formula & symmetry & theory & shear modulus [GPa] \\
\hline
La3Mg4TiN7 & Cc & ML-r²SCAN & 58 \\
Pr$_3$Sc$_2$NiTe$_3$ & I4$_1$/amd & ML-r2SCAN+rVV10 & 34.2 \\
NbVSn$_4$ & I4mm & ML-r²SCAN & 66 \\
SrIr$_6$SiP$_3$ & P$\bar{6}$m2 & ML-r²SCAN & 93 \\
Mn$_{15}$Ni$_{16}$Mg & Fm$\bar{3}$m & ML-r²SCAN & 73 \\
GaCl2F & Pnna & ML-r2SCAN+rVV10 & 9.6 \\
Sr$_2$AuO$_2$ & I4/mmm & ML-r²SCAN & 29.0 \\
Pt9MnSn2 & P4/mmm & ML-r²SCAN & 73 \\
ScAgSe$_2$ & P$\bar{3}$m1 & ML-r²SCAN & 21.3 \\
Zr$_9$V$_4$S & Cmcm & ML-r²SCAN & 30.2 \\
Ta$_3$Se$_2$ & I4/mmm & ML-GGA-PBEsol & 46.5 \\
Zr$_6$TiPd & I4/mmm & ML-r²SCAN & 37.5 \\
K$_2$MnAs$_2$S$_5$ & Cmce & ML-r²SCAN & 10.6 \\
Sr2AlSnSi2O9F & P1 & ML-r²SCAN & 55 \\
TaCuZnGa & Pmmm & ML-r²SCAN & 85 \\
BaCu$_3$S$_3$ & P6$_3$/mmc & ML-r²SCAN & 24.6 \\